{"formula": "Ba₂SiSe₄", "sg": "Pnma", "xc": "ML-r2SCAN+rVV10", "universal elastic anisotropy index": 0.8}